Crystal & Space group & Case & Theory & Remark & Result \\
\hline
AgMg$_{2}$GaTe$_{4}$ & I$\bar{4}$2m & N$_{\mathrm{Te}}$ center & an ML model of the study of a defect (r2SCAN+rVV10, against HSE06's band edges) & further charges may be stable & formation energy of the defect with the Fermi level at mid-gap, under growth conditions that favour it 2.3 eV \\
MgW7O12 & R3 & - & ML-DFT-PBEsol & - & G 64 GPa \\
melt-quenched amorphous zirconium niobium oxide (Zr$_{0.64}$Nb$_{0.36}$O$_{2.18}$) & - & - & ML-r2SCAN+rVV10 & a learned potential made the glass & elastic modulus 116 GPa \\
single-layer GaTe contacted by Zn(10$\bar{1}$0) & - & - & ML-r2SCAN+rVV10 with HSE06 band edges & this method failed a lab check & n-type Schottky barrier height 0.7 eV \\
CrBi$_{5}$S$_{8}$ & Pm & - & ML-r2SCAN+rVV10 & - & ΔH$_{f}$ -0.5 eV per atom \\
LiSrAlF$_{6}$ & P2$_{1}$/c & - & ML-DFT-r2SCAN & - & hole effective mass 22 m0 \\
LiCa3ZrPPbO10 & R3 & - & ML-DFT-r2SCAN & - & predicted band gap E$_{g}$ 2.5 eV \\
Ru4Rh5 & I4/mmm & - & ML-DFT-r2SCAN & - & G 190 GPa \\
Ru(0001) on a CoSi$_{2}$(111) substrate & - & - & ML-r2SCAN+rVV10 & this method failed a lab check & work of interfacial separation per unit area 4.5 J m⁻² \\
In & I4/mmm & dilute Ag solute & ML-DFT-r2SCAN & - & ΔH$_{sol}$ (elemental solute reference) 0.3 eV \\
Cs6O(IrO4)Br & F-43m & - & ML-DFT-r2SCAN & - & ΔH$_{f}$ -1.4 eV per atom \\
cubic ZrRh$_{3}$(100) contact on hexagonal Li$_{3}$P(0001) & - & - & ML-r2SCAN+rVV10 with HSE06 band edges & this method failed a lab check & n-type Schottky barrier height -0.1 eV \\
Zr$_{5}$CuSn$_{3}$ & P6$_{3}$/mcm & - & ML-DFT-PBEsol & - & ΔH$_{f}$ -0.6 eV per atom \\
amorphous SiO$_{2}$/HfO$_{2}$ stack with an oxide layer whose cations are 75% tin and 25% praseodymium & - & - & ML-DFT-r2SCAN & a learned potential made the glass; this method failed a lab check; the HfO2 is largely crystalline & gate threshold voltage shift -0.18 V \\
V$_{2}$Mo$_{2}$Cr (011) & Cmcm & - & ML-DFT-r2SCAN & - & electron work function 3.9 eV \\
melt-quenched amorphous Te-Si-Se (22 at.% Si and 12 at.% Se, balance Te) & - & - & ML-r2SCAN+D3 & a learned potential made the glass & form. energy 0.0 eV per atom \\